Values estimated by a neural network for possibly hypothetical materials (not first-principles results)

compound; space group; system; functional; remark; result
barium gadolinium bismuth oxide Ba4GdBiO8; P-1; -; ML-r²SCAN; -; electron band mass 0.70 mₑ
SbOTe; Cmmm; -; ML-r²SCAN; -; estimated band gap 0.00 eV
InAs/InxGa1−xSb (x = 0.1875) interface, pseudomorphic on InP(001); -; -; ML-HSE06+SOC; this method failed a lab check; barrier height for holes going from InAs to In0.1875Ga0.8125Sb -0.78 eV
SnMn3Tm4Y2P; Pma2; -; ML-r²SCAN, quasi-harmonic to first order; -; r2SCAN-calculated average linear thermal expansivity at T = 300 K 11.3 ppm/K
manganese zirconium oxide MnZrO3; R3c; Mn_i defect; ML-DD-RSH-CAM; further charges may be stable; (+/0) thermodynamic transition level above the valence band edge 4.46 eV
Ag2P2OsO6; Cmmm; -; ML-r²SCAN; -; formation energy from the elements -1.40 eV atom⁻¹
hafnium uranium gallium oxide HfU4GaO14; F-43m; (111)-oriented surface, from the bulk band edges; ML-r²SCAN+U; -; ionization potential 5.77 eV
WC2P; P4/mmm; -; ML-r²SCAN; -; estimated band gap 0.00 eV